{"formula": "AgFeMnTeO6 (10-2) surface", "sg": "No. 4", "xc": "ML-r2SCAN meta-GGA", "surface energy [J m⁻²]": 0.77}
{"formula": "amorphous H0.57Si0.33O0.1 (density 1.941 g/cm³)", "xc": "ML-r2SCAN meta-GGA", "remark": "a learned potential made the glass", "static relative permittivity εr": 6.08}